Machine-learning estimates, not calculations

monoclinic HfO₂ (space group P2₁/c), rhenium-for-hafnium substitution next to a silicon-for-hafnium substitution by ML-predicted HSE -> E_bind for Re_Hf⁺² + Si_Hf⁰ -> (Re_Hf–Si_Hf)⁺² (positive means attraction) 0.61 eV
wurtzite GaN (space group P63mc), Ag on Ga's site next to Te on N's site by ML-predicted HSE -> E_bind for EF = Ev + Eg/2 (positive means attraction) 1.55 eV
m-ZrO₂, zirconium-site vacancy next to interstitial nitrogen by ML-predicted HSE -> E_bind for V_Zr⁻⁴ + Nᵢ⁻² -> (V_Zr–Nᵢ)⁻⁶ (positive means attraction) -0.85 eV
Si2N2O (space group Cmc21), interstitial Mn next to interstitial N by ML-estimated HSE -> E_bind for Mnᵢ⁺¹ + Nᵢ⁻¹ -> (Mnᵢ–Nᵢ)⁰ (positive means attraction) 3.27 eV
alpha-quartz GeO₂, selenium-for-oxygen substitution next to an yttrium-for-germanium substitution by surrogate HSE -> E_bind for neutral defects (positive means attraction) 1.48 eV
alpha-quartz SiO2 (space group P3221), S on O's site next to interstitial Cr by estimated HSE -> E_bind for n-type limit, EF = Ec (positive means attraction) 0.66 eV
beta-Ga₂O₃, molybdenum-for-gallium substitution next to a gallium-site vacancy by ML-estimated HSE -> E_bind for Mo_Ga⁺¹ + V_Ga⁻² -> (Mo_Ga–V_Ga)⁻¹ (positive means attraction) 2.31 eV
4H-SiC (space group P6₃mc), chlorine-for-silicon substitution next to a carbon-site vacancy by estimated HSE -> E_bind for Cl_Si⁺¹ + V_C⁺² -> (Cl_Si–V_C)⁺³ (positive means attraction) 1.56 eV